- CrPSe₄ (C2/m, #12), point defect Crᵢ: ML-r2SCAN with HSE06 band edges (remark: further charges may be stable) acceptor ionization energy (0/-) 1.22 eV
- Ba₃Zr₂Se₂S₅ (P4₂/mnm, #136), (111)-oriented surface, from the bulk band edges: ML-DFT-r2SCAN E_vac − E_VBM 4.92 eV
- amorphous S₀.₅₈As₀.₂₇Sb₀.₀₈Ge₀.₀₇: ML-r2SCAN+D3 (remark: a learned potential made the glass) formation energy -0.13 eV per atom
- Ag₂GaAlO₄ (P2₁/m, #11): ML-DFT-r2SCAN (remark: without LO-TO splitting) highest Γ-point phonon frequency 729 1/cm
- TlAuS (Cmcm, #63), (061)-oriented surface, from the bulk band edges: ML-r2SCAN+rVV10 E_vac − E_VBM 4.87 eV
- TlDyTe₂ (P2₁/c, #14): ML-DFT-r2SCAN shear modulus μ 16.2 GPa
- Th₆Al₂Ni₃Ge₈Pd₂Au₃ (P4₂/nnm, #134), (113)-oriented surface: ML-RPBE ΔE_O (RPBE) -1.83 eV
- Sr₄RuO₆ (R3̄c, #167), (112̄0)-oriented surface: an ML model of the study of adsorption in HSE06 (starting from r2SCAN+rVV10's structures) energy of adsorption of CO from the Heyd–Scuseria–Ernzerhof (HSE06) functional -0.97 eV
- PbHf0.5Ge0.5O3/KNbO3 on LaGaO3(001): an ML model of a dielectric-dependent hybrid + SOC (remark: this method failed a lab check) conduction band offset (KNbO₃ relative to PbHf₀.₅Ge₀.₅O₃) -1.13 eV
- SrC2O2N2 (R3c), (10-14) surface: ML-DFT-r2SCAN E_surf 0.55 J/m2
- copper(II) orthovanadate (Cm, #8): ML-DFT-r2SCAN predicted E_gap 0.91 eV
- Cs2AlP3O10 (P1): ML-DFT-HSE06 predicted E_gap 6.82 eV
- Rb₂SrP₂O₇ (C2/c, #15): ML-DFT-r2SCAN static relative permittivity 7.1
- I4/mcm TlInSe2(100) on P-3m1 Nd2O3(0001): ML-r2SCAN+rVV10 with HSE06 band edges (remark: 4f levels left out) valence band offset (TlInSe₂ relative to Nd₂O₃) 1.30 eV
- CaBeH₂F₂ (Pnma, #62): ML-r2SCAN0 formation energy per atom -2.21 eV per atom
- AuMg on amorphous Al2O3 with 2 O/nm² between them: ML-DFT-r2SCAN (remark: a learned potential made the glass) ideal work of separation with unrelaxed surfaces 2.65 J/m2